The ML-estimated melting point of AuBa2 (Pnma, orthorhombic) is close to 1100 kelvin.
The ML-estimated forbidden gap of GaSr2SbO6 has a value of 3.71 eV.